Machine-learning estimates for materials that may not exist (not simulated directly).

When amorphous Te<sub>0.55</sub>Ge<sub>0.23</sub>Ga<sub>0.13</sub>Si<sub>0.09</sub> is calculated with ML-r²SCAN+rVV10 (remark: a learned potential made the glass), the elastic modulus is 27 GPa. When Ti2AlC on AlP(110) is calculated with ML-r2SCAN, the γ<sub>int</sub> is 0.2 J m-2. When a Rh<sub>2</sub>P contact on diamond(111) is calculated with ML-r2SCAN, the γ<sub>int</sub> is 3.7 J m-2. When Ti<sub>3</sub>B<sub>2</sub>S<sub>2</sub> (P-3m1) is calculated with ML-r²SCAN+rVV10, the E<sub>f</sub> is -1.4 eV atom⁻¹.